Task: estimate the ML-r2SCAN+rVV10 result for orthorhombic FrAu2As in Cmcm, orthorhombic.
Answer: bulk elastic modulus 26 GPa

Task: estimate the ML-r2SCAN+D3 result for amorphous GeAsTeS (atomic ratio Ge:As:Te:S = 21:29:18:32) (remark: a learned potential made the glass).
Answer: form. energy 0.0 eV atom⁻¹

Task: estimate the ML-r²SCAN result for a-Al2O3 with a Ca3V metal gate, with 7 O/nm² at the interface (remark: a learned potential made the glass; this method failed a lab check).
Answer: effective workfunction Φ_eff 3.2 eV

Task: estimate the ML-r²SCAN result for tetragonal CsBaSrLaBe8Al8N16 in I-4, tetragonal.
Answer: electronic part of the relative permittivity at the r²SCAN level 5.0

Task: estimate the ML-r²SCAN result for Y3Al5O12 in Ia-3d.
Answer: αV/3 at 300 K 7 ×10⁻⁶ K⁻¹

Task: estimate the ML-r2SCAN+rVV10 with HSE06 band edges result for CaI2 (0001) [P-3m1] grown on AlP (100) [F-43m].
Answer: valence band lineup (film measured from the substrate) -1.6 eV

Q: What does ML-HSE06 give for orthorhombic Ca2CoAs2 in Ibam, orthorhombic?
A: The predicted band gap Eg is 1.1 eV.

Q: What does ML-r2SCAN with hybrid band edges give for a-Zr0.6Sr0.4O1.6 deposited on Si (remark: a learned potential made the glass; this method failed a lab check)?
A: The conduction band lineup (insulator measured from the semiconductor) is 1.5 eV.